Crystal & Space group & Theory & Remark & Estimated band gap [eV] \\
\hline
ZnCdCo2Ni2Ir6 & P4/mmm, tetragonal & ML-DFT-r2SCAN & - & 0.0 \\
Ac4Lu3ErO12 & P4/mmm, tetragonal & ML-DFT-r2SCAN & 4f levels left out & 3.9 \\